Surrogate-model predictions for possibly hypothetical materials:

Within ML-r2SCAN, Tm8TiGaTe2Se2 [R3] is found to have an electrical resistivity at 300 K of 129 μΩ cm.
Within ML-HSE06, AgLaSeTe(001) [P2$_1$/c, No. 14] (from the bulk band edges) is found to have an ionization potential (IP) of 5.08 eV.
Within ML-HSE06, Br$_3$Gd$_2$N [P$\bar{1}$, No. 2] is found to have an electronic contribution to the dielectric constant of 4.13.
Within ML-HSE06, AsAu$_3$Cs$_4$ [Cmcm, No. 63] is found to have an estimated band gap of 1.17 eV.
Within ML-r2SCAN, the ScPd$_3$/F-terminated diamond (110) interface is found to have an energy per unit interface area of -3.68 J/m².
trigonal CaCd$_2$Sb$_2$ (0001)/cubic AlAs (110) was studied in ML-r2SCAN+rVV10 with HSE06 band edges, where its valence band offset of the film with respect to the substrate equals 0.98 eV.
AlP0.5Sb0.5/In0.5Al0.5As on GaAs(110) was studied in ML-HSE06 + spin-orbit coupling (remark: this method failed a lab check), where its conduction band offset of the second layer with respect to the first layer equals 0.19 eV.
Migration of the Ge vacancy in chalcopyrite As$_2$BeGe (ion charge: 3, path: the easiest) was studied in ML-HSE06 on a learned potential's paths, where its E$_{mig}$ equals 1.66 eV.
Within ML-r2SCAN with hybrid band edges, MoS$_2$ monolayer with an a-SiO$_{1.45}$P$_{0.36}$ overlayer (remark: a learned potential made the glass; this method failed a lab check) is found to have a conduction band offset of the insulator with respect to the semiconductor of 2.87 eV.
C$_{12}$H$_{11}$NO$_2$S [P$\bar{1}$, No. 2] was studied in ML-r2SCAN (remark: without LO-TO splitting), where its highest-frequency Γ mode without LO–TO splitting equals 3215 cm-1.
Within ML-r2SCAN, the largely disordered Co$_3$Fe/a-ZrO$_2$ interface, interfacial oxygen 4.5 nm⁻² (remark: a learned potential made the glass) is found to have an unrelaxed work of separation of 2.59 J/m².
Within ML-r2SCAN+rVV10 with HSE06 band edges, P-4m2 Si3Ge(210) [diamond structure (310)] on F-43m ScPdSb(110) is found to have a valence band offset of the film with respect to the substrate of -0.38 eV.
Na$_{\mathrm{i}}$ in O$_7$Si$_2$Y$_2$ [P2$_1$/c, No. 14] was studied in an ML model of the study of a defect (r2SCAN, against HSE06's band edges, with one trapped carrier's self-interaction removed) (remark: further charges may be stable), where its mid-gap defect formation energy in the most favourable chemical-potential limit equals 0.48 eV.
Within ML-r2SCAN, Cu6Si5Pd [Cmmm] is found to have a Drude plasma energy ħΩ_p of 5.80 eV.
CdMg$_3$Sc$_8$Se$_{16}$ [P$\bar{4}$m2, No. 115] was studied in ML-r2SCAN+rVV10 (remark: without LO-TO splitting), where its highest-frequency Γ mode without LO–TO splitting equals 320 cm-1.
Within ML-r2SCAN+rVV10, a-ZrSiHfLaO$_x$ (Zr:Si:Hf:La = 35:29:27:9) (remark: a learned potential made the glass) is found to have a density of 5.68 g/cc.
Within ML-PBEsol, C$_2$ClO$_2$Sc$_6$ [C2/m, No. 12] is found to have an electrical resistivity at 300 K of 33.8 μΩ cm.
C$_7$H$_8$FeIMg$_2$O$_2$ [P$\bar{1}$, No. 2] was studied in ML-r2SCAN+rVV10, where its average electron effective mass equals 16.4 m0.
HfZrZn6InFe2 [P1] was studied in ML-r2SCAN, where its bulk modulus B$_0$ equals 109 GPa.
orthorhombic O$_3$SrZr(100) [Pnma, No. 62] was studied in ML-r2SCAN, where its r²SCAN ΔE$_{ads}$(O) equals 1.76 eV.
Within ML-r2SCAN with HSE06 band edges, the ZrRu/AlGaN$_2$ (000$\bar{1}$) interface (remark: this method failed a lab check) is found to have an n-type barrier height of 1.75 eV.
I$_4$Na$_3$Tl(01$\bar{1}$8) [R$\bar{3}$m, No. 166] was studied in ML-r2SCAN, where its surface energy σ equals 0.14 J/m².
Within ML-r2SCAN, a dilute solid solution of indium in Zr [P6$_3$/mmc, No. 194] is found to have a solution energy E$_{sol}$ (elemental solute reference) of -0.91 eV.
Ge$_4$Ni$_{13}$Si [P$\bar{6}$, No. 174] was studied in ML-r2SCAN, where its bulk modulus B$_0$ equals 209 GPa.